Approximate values from a learned model for known or invented materials:

ML-DFT-r2SCAN run on amorphous As87In13 oxynitride with 22% N (remark: a learned potential made the glass) finished: estimated bandgap energy with band tails included = 2.5 eV
ML-DFT-r2SCAN run on non-crystalline Mg0.57Si0.26Al0.17O1.34 (remark: a learned potential made the glass) finished: estimated bandgap energy with band tails included = 4.0 eV
ML-r²SCAN+D3 run on non-crystalline Ge0.2Si0.09Te0.49Se0.22 (remark: a learned potential made the glass) finished: estimated band gap excluding tail states = 1.1 eV
ML-DFT-r2SCAN run on non-crystalline silicon tantalum yttrium oxynitride (Ta/(Si+Ta+Y) = 0.2, Y/(Si+Ta+Y) = 0.05, N/(N+O) = 0.25) (remark: a learned potential made the glass) finished: estimated bandgap energy with band tails included = 2.6 eV
ML-DFT-HSE06 run on amorphous Si83Y17 oxide (remark: a learned potential made the glass) finished: estimated bandgap energy with band tails included = 6.0 eV
ML-DFT-r2SCAN run on non-crystalline silicon magnesium oxynitride (Mg/(Si+Mg) = 0.36, N/(N+O) = 0.3) (remark: a learned potential made the glass) finished: estimated bandgap energy with band tails included = 3.4 eV
ML-r²SCAN+D3 run on non-crystalline Ga0.12As0.23Se0.65 (remark: a learned potential made the glass) finished: estimated band gap excluding tail states = 1.5 eV
ML-DFT-r2SCAN run on non-crystalline magnesium silicon oxynitride (Si/(Mg+Si) = 0.49, N/(N+O) = 0.12) (remark: a learned potential made the glass) finished: estimated bandgap energy with band tails included = 3.6 eV
ML-DFT-HSE06 run on non-crystalline Si0.42La0.3Y0.28O1.71 (remark: a learned potential made the glass) finished: estimated bandgap energy with band tails included = 5.6 eV
ML-r²SCAN+D3 run on non-crystalline Sb0.39Se0.61 (remark: a learned potential made the glass) finished: estimated band gap excluding tail states = 1.4 eV
ML-r²SCAN+D3 run on amorphous As9Ge7Si4S80 (remark: a learned potential made the glass) finished: estimated band gap excluding tail states = 2.4 eV
ML-r²SCAN+D3 run on non-crystalline As0.5Sb0.07Te0.13Se0.3 (remark: a learned potential made the glass) finished: estimated band gap excluding tail states = 1.3 eV